Machine-learning estimates, not calculations

| Compound | Theory | Remark | Work of separation W_sep [J/m²] |
|---|---|---|---|
| rhombohedral LaAlO3(10-14) covered by hexagonal AlN(11-20) | ML-predicted r2SCAN+rVV10 | - | 2.11 |
| FeB-type ZrGe(001) covered by orthorhombic PdSi(011) | ML-predicted r2SCAN+rVV10 | - | 2.04 |
| antifluorite Li2O(111) covered by chalcopyrite AgAlTe2(103) | ML-predicted r2SCAN+rVV10 | - | 0.27 |
| Pnnm CuSe2(010) on P42/mnm SnO2(110) | ML-predicted r2SCAN+rVV10 | this method failed a lab check: work of separation | 0.45 |
| monoclinic ZrTe3(001) covered by pyrite-type CuS2(110) | ML-predicted r2SCAN+rVV10 | - | 0.35 |
| cubic Pd3Sn(110) covered by orthorhombic NiSi(001) | ML-predicted r2SCAN+rVV10 | - | 3.67 |
| hexagonal Tb(10-10) covered by orthorhombic FeB(210) | ML-predicted r2SCAN+rVV10 | - | 3.6 |
| hexagonal Nb4AlC3(0001) covered by cubic LaRu2(111) | ML-predicted r2SCAN+rVV10 | - | 2.99 |